Machine-learning estimates, not calculations

- LaScO₃ (001)/Sr₃GeO (100) interface: ML-predicted r2SCAN+rVV10 ideal work of separation (W_sep) 0.82 J/m^2